Estimates from a network trained on simulations for real and hypothetical materials (not calculations)

At the ML-r2SCAN+U level, KBaFeO3 [Cmce] shows a maximum phonon wavenumber of 771 cm⁻¹.

At the ML-r2SCAN+rVV10 level, K3Ce3HfS8 [P-1] shows a maximum phonon wavenumber of 315 cm⁻¹.

At the ML-r2SCAN+rVV10 level, CaBi2Se4 [C2/m] shows a maximum phonon wavenumber of 238 cm⁻¹.

According to ML-r2SCAN meta-GGA, BaPbBi4Nb4O18 [Amm2] has a maximum phonon wavenumber of 884 cm⁻¹.